Machine-learning estimates, not calculations

Crystal  Space group  Case  Method  Remark  Result
2H-molybdenum disulfide  -  defect pair of H in an interstitial position and Ni in an interstitial position  surrogate HSE06 hybrid DFT  shallow levels aren't counted  charge-state transition level (+/0) referenced to the VBM 0.57 eV
monoclinic hafnium oxide  No. 14  defect pair of a Se-for-O substitution and a Ti-for-Hf substitution  estimated HSE06 hybrid DFT  shallow levels aren't counted  charge-state transition level (4+/2+) referenced to the VBM 1.39 eV
alpha-alumina  -  defect pair of an Ag-for-Al substitution and a Ca-for-Al substitution  ML-HSE06 hybrid DFT  shallow levels aren't counted  charge-state transition level (2+/+) referenced to the VBM 0.12 eV
4H-silicon carbide  -  defect pair of a Cl-for-Si substitution and a Mg-for-Si substitution  estimated HSE06 hybrid DFT  shallow levels aren't counted  charge-state transition level (0/−) referenced to the VBM 2.03 eV
diamond-cubic germanium  No. 227  defect pair of substitutional In and substitutional Zn  surrogate HSE06 hybrid DFT  shallow levels aren't counted  charge-state transition level (−/2−) referenced to the VBM 0.33 eV
hexagonal La2O3  P-3m1  Mn on La's site next to P on O's site  ML-HSE06 hybrid DFT  shallow levels aren't counted  charge-state transition level (−/2−) referenced to the VBM 3.17 eV
MgO  Fm-3m  interstitial K next to interstitial Ni  ML-estimated HSE06 hybrid DFT  shallow levels aren't counted  charge-state transition level (+/0) referenced to the VBM 6.47 eV
monoclinic ZrO2  P21/c  N on O's site next to S on O's site  ML-predicted HSE06 hybrid DFT  shallow levels aren't counted  charge-state transition level (7+/5+) referenced to the VBM 0.97 eV
2H-tungsten diselenide  -  defect pair of a Nb-for-W substitution and a Sb-for-W substitution  estimated HSE06 hybrid DFT  shallow levels aren't counted  charge-state transition level (−/2−) referenced to the VBM 0.33 eV
diamond (carbon)  -  defect pair of Be in an interstitial position and N in an interstitial position  ML-predicted HSE06 hybrid DFT  shallow levels aren't counted  charge-state transition level (+/0) referenced to the VBM 1.91 eV
wurtzite zinc oxide  No. 186  defect pair of a Mg-for-Zn substitution and Cr in an interstitial position  ML-HSE06 hybrid DFT  shallow levels aren't counted  charge-state transition level (+/0) referenced to the VBM 2.42 eV
rhombohedral lanthanum aluminate  No. 167  defect pair of H in an interstitial position and Ni in an interstitial position  ML-HSE06 hybrid DFT  shallow levels aren't counted  charge-state transition level (4+/3+) referenced to the VBM 0.67 eV
monoclinic ordered Hf₀.₅Zr₀.₅O₂  No. 7  defect pair of a Fe-for-Zr substitution and a Mg-for-Hf substitution, atomically ordered alloy  ML-estimated HSE06 hybrid DFT  shallow levels aren't counted  charge-state transition level (2+/+) referenced to the VBM 0.53 eV
monoclinic IGZO (InGaZnO₄)  No. 10  defect pair of a Fe-for-Ga substitution and an In vacancy defect, atomically ordered alloy  ML-predicted HSE06 hybrid DFT  shallow levels aren't counted  charge-state transition level (2−/3−) referenced to the VBM 1.65 eV
zinc-blende Si₀.₅Ge₀.₅  No. 216  defect pair of a Sc-for-Ge substitution and Cr in an interstitial position, atomically ordered alloy  ML-predicted HSE06 hybrid DFT  shallow levels aren't counted  charge-state transition level (+/0) referenced to the VBM 0.49 eV
c-silicon  -  defect pair of substitutional Mg and Mn in an interstitial position  ML-predicted HSE06 hybrid DFT  shallow levels aren't counted  charge-state transition level (0/−) referenced to the VBM 1.11 eV
zinc-blende indium phosphide  No. 216  defect pair of a C-for-P substitution and C in an interstitial position  ML-estimated HSE06 hybrid DFT  shallow levels aren't counted  charge-state transition level (+/−) referenced to the VBM 1.13 eV
rutile germanium dioxide  No. 136  defect pair of a N-for-O substitution and a Se-for-O substitution  ML-predicted HSE06 hybrid DFT  shallow levels aren't counted  charge-state transition level (+/0) referenced to the VBM 1.75 eV
beta-gallium oxide  -  defect pair of a C-for-O substitution and a Mo-for-Ga substitution  estimated HSE06 hybrid DFT  shallow levels aren't counted  charge-state transition level (+/0) referenced to the VBM 2.9 eV
zircon-type hafnium silicate  -  defect pair of a Hf vacancy defect and Ni in an interstitial position  ML-HSE06 hybrid DFT  shallow levels aren't counted  charge-state transition level (+/0) referenced to the VBM 1.72 eV
zinc-blende gallium arsenide  -  defect pair of a Ca-for-Ga substitution and a Ga vacancy defect  ML-predicted HSE06 hybrid DFT  shallow levels aren't counted  charge-state transition level (3−/4−) referenced to the VBM 1.18 eV
tetragonal strontium titanate  No. 140  defect pair of a P-for-Ti substitution and a Se-for-O substitution  estimated HSE06 hybrid DFT  shallow levels aren't counted  charge-state transition level (7+/5+) referenced to the VBM 0.59 eV
2H-aluminum nitride  -  defect pair of a La-for-Al substitution and an Y-for-Al substitution  ML-estimated HSE06 hybrid DFT  shallow levels aren't counted  charge-state transition level (0/−) referenced to the VBM 5.57 eV
fluorite calcium fluoride  -  defect pair of a Sn-for-Ca substitution and a Zn-for-Ca substitution  ML-HSE06 hybrid DFT  shallow levels aren't counted  charge-state transition level (2+/0) referenced to the VBM 5.23 eV
cubic boron nitride (BN)  No. 216  defect pair of a Be-for-B substitution and an In-for-B substitution  ML-predicted HSE06 hybrid DFT  shallow levels aren't counted  charge-state transition level (0/−) referenced to the VBM 1.25 eV
rutile SnO2  P42/mnm  Al on Sn's site next to As on Sn's site  ML-estimated HSE06 hybrid DFT  shallow levels aren't counted  charge-state transition level (+/0) referenced to the VBM 0.52 eV
cubic scandium oxide  -  defect pair of an Al-for-Sc substitution and an As-for-Sc substitution  ML-HSE06 hybrid DFT  shallow levels aren't counted  charge-state transition level (2+/0) referenced to the VBM 2.97 eV
cubic yttrium oxide  No. 206  defect pair of a Ga-for-Y substitution and a Te-for-O substitution  ML-estimated HSE06 hybrid DFT  shallow levels aren't counted  charge-state transition level (4+/2+) referenced to the VBM 0.87 eV
α-quartz SiO2  P3221  Al on Si's site next to Zn on Si's site  surrogate HSE06 hybrid DFT  shallow levels aren't counted  charge-state transition level (0/−) referenced to the VBM 1.7 eV
wurtzite gallium nitride  -  defect pair of a F-for-N substitution and Cr in an interstitial position  ML-HSE06 hybrid DFT  shallow levels aren't counted  charge-state transition level (+/0) referenced to the VBM 2.63 eV
zinc-blende gallium phosphide  No. 216  defect pair of a Ta-for-Ga substitution and Cu in an interstitial position  ML-estimated HSE06 hybrid DFT  shallow levels aren't counted  charge-state transition level (2+/+) referenced to the VBM 0.77 eV
bixbyite In2O3  Ia-3  Mn on In's site next to Y on In's site  estimated HSE06 hybrid DFT  shallow levels aren't counted  charge-state transition level (+/0) referenced to the VBM 1.48 eV